Q: What does ML-HSE06 hybrid DFT give for CoScSeO6 (P42nm)?
A: The electronic polarizability is 11.9 Å³ per formula unit.

Task: estimate the ML-r2SCAN and r2SCAN+rVV10 result for Li3Y2BiSe6 (C2/m).
Answer: electronic polarizability 43.9 Å³ per formula unit

Task: estimate the ML-r2SCAN meta-GGA result for Ca6RuO8 (Fm-3m).
Answer: electronic polarizability 23.3 Å³ per formula unit

Task: estimate the ML-r2SCAN meta-GGA result for Ca2As2O7 (C2/c).
Answer: electronic polarizability 14.2 Å³ per formula unit

Q: What does ML-HSE06 hybrid DFT give for ZnMnCuO6 (Pmmm)?
A: The electronic polarizability is 15.4 Å³ per formula unit.

Q: What does ML-r2SCAN meta-GGA give for TaSbO5 (C2/c)?
A: The electronic polarizability is 11.2 Å³ per formula unit.

Q: What does ML-r2SCAN meta-GGA give for KZn2ScO4 (R-3m)?
A: The electronic polarizability is 11.5 Å³ per formula unit.

Q: What does ML-r2SCAN+U and HSE06 give for Sc2AlGdO6 (R3)?
A: The electronic polarizability is 13.3 Å³ per formula unit.

Q: What does ML-HSE06 hybrid DFT give for BaAl2O4 (Cmcm)?
A: The electronic polarizability is 8.7 Å³ per formula unit.

Task: estimate the ML-HSE06 hybrid DFT result for RbNbO3 (P63/mmc).
Answer: electronic polarizability 9.1 Å³ per formula unit

Q: What does ML-HSE06 hybrid DFT give for CdCN3H6Cl3 (C2/c)?
A: The electronic polarizability is 15.9 Å³ per formula unit.

Task: estimate the ML-HSE06 hybrid DFT result for Be2Ti3O8 (P63mc).
Answer: electronic polarizability 16.8 Å³ per formula unit

Q: What does ML-r2SCAN meta-GGA give for Ruddlesden-Popper SrSm2Al2O7?
A: The electronic polarizability is 16.1 Å³ per formula unit.

Task: estimate the ML-r2SCAN+U and HSE06 result for VInO3 (P63cm).
Answer: electronic polarizability 7.6 Å³ per formula unit

Task: estimate the ML-HSE06 hybrid DFT result for Li2Sr3CaSc2Si4O16 (Pm).
Answer: electronic polarizability 31.7 Å³ per formula unit

Q: What does ML-r2SCAN meta-GGA give for Ag2CdGeSe2S2 (C2)?
A: The electronic polarizability is 32.1 Å³ per formula unit.